ML-r2SCAN+U gives Ca2MnO3(PO4) [#8] a hole effective mass mp* of 7.6 mₑ. ML-DFT-r2SCAN predicts that Li2YPuO2Se2 [#2] has a hole effective mass mp* of 19.8 mₑ. ML-DFT-r2SCAN predicts that Ba6SrCuSn8O24 [#63] has a hole effective mass mp* of 7.1 mₑ. ML-r2SCAN+rVV10 predicts that thallium neptunium bromide (TlNpBr6) [#148] has a hole effective mass mp* of 2.46 mₑ. ML-DFT-r2SCAN gives AmAsO4 [#70] a hole effective mass mp* of 14.9 mₑ. ML-r2SCAN+U gives SrCo(AsO4)2 [#12] a hole effective mass mp* of 3.3 mₑ. ML-r2SCAN+rVV10 gives ordered Na0.5Li0.5SrCl3 [#60] a hole effective mass mp* of 6.4 mₑ. ML-DFT-r2SCAN predicts that CaPtNpO6 [P-31c] has a hole effective mass mp* of 6.9 mₑ.